Machine-learning estimates, not calculations

At the ML-estimated HSE06 level, a Ba_Ga substitution next to a Ge_Ga substitution in InGaZnO4 (P2/m) (an ordered alloy) shows a stabilization energy of the pair in Ba_Ga(0) + Ge_Ga(+1) → Ba_Ga–Ge_Ga(+1) of 0.24 eV. At the estimated HSE06 level, the Ga_Si-H_i complex in α-quartz SiO2 (remark: shallow levels aren't counted) shows a 0/-2 level relative to the VBM of 6.44 eV. At the estimated HSE06 level, one Cl atom in an interstitial position immediately neighbouring Sr at a site normally held by Al in α-Al2O3 shows a binding energy (positive if they attract) (Fermi level at the conduction band's bottom) of 0.34 eV. According to ML-predicted HSE06, B replacing a C atom next to a Mn_i interstitial in zinc-blende SiC has a pair binding energy (B_C(0) + Mn_i(+2) → B_C–Mn_i(+2)) of 2.23 eV. According to ML-estimated HSE06, Ag at a site normally held by Si immediately neighbouring an interstitial Co atom in silicon (remark: shallow levels aren't counted) has a transition level for 0/-1 relative to the VBM of 0.8 eV. According to ML-HSE06, Sn substituting for Si paired with Si at a site normally held by N at nearest-neighbour distance in β-Si3N4 (P63/m) (remark: shallow levels aren't counted) has a transition level below conduction band (+3/+2) of 4.73 eV. At the ML-estimated HSE06 level, a Te_Ge substitution paired with a missing germanium atom in diamond-cubic Ge shows a binding energy (positive if they attract) (Te_Ge(+2) + v_Ge(-1) → Te_Ge–v_Ge(+1)) of 1.75 eV. According to ML-HSE06, interstitial Cr directly beside the In-on-Hf substitution in monoclinic HfO2 has a fixed-charge binding energy (q = -2) of 0.07 eV. At the surrogate HSE06 level, substitutional N on the As sublattice paired with Ta in place of one Ga atom in zinc-blende GaAs shows a binding energy of the complex formed via N_As(0) + Ta_Ga(0) → N_As–Ta_Ga(0) of 0.5 eV. According to estimated HSE06, substitutional Sb on the Be site directly beside the Be monovacancy in wurtzite BeO (remark: shallow levels aren't counted) has a +2/+1 charge-state transition energy above the VBM of 0.9 eV. At the estimated HSE06 level, a Ti atom occupying a Si site beside an As_Si substitution in sinoite (Si2N2O) (remark: shallow levels aren't counted) shows a transition level below conduction band (+1/0) of 2.96 eV. According to surrogate HSE06, Sc substituting for Zr as a nearest neighbour of the O_i defect in monoclinic ZrO2 (P21/c) has a binding energy for Sc_Zr(-1) + O_i(+1) → Sc_Zr–O_i(0) of 0.54 eV. At the ML-HSE06 level, Fe occupying one La site as a nearest neighbour of Ga at a site normally held by La in rhombohedral LaAlO3 shows a fixed-charge binding energy (q = +1) of 0.32 eV. At the surrogate HSE06 level, Be on W's site next to Be on W's site in 2H-WSe2 shows a complex binding energy for total charge -1 of 1.07 eV. At the ML-predicted HSE06 level, the Ga interstitial directly beside Te on the N sublattice in hexagonal GaN shows a binding energy of the complex formed via Te_N(+1) + Ga_i(+3) → Te_N–Ga_i(+4) of -1.07 eV. At the ML-HSE06 level, magnesium replacing a lanthanum atom next to interstitial oxygen in hexagonal La2O3 (remark: shallow levels aren't counted) shows a transition level above valence band (-1/-3) of 2.32 eV.